Predictions of a model fitted to DFT for real and hypothetical materials:

With ML-DD-RSH-CAM, we obtain for H_i in monoclinic CaZn3O4 (Cm, No. 8) (remark: further charges may be stable) a (+1/0) CTL above the VBM of 4.35 eV.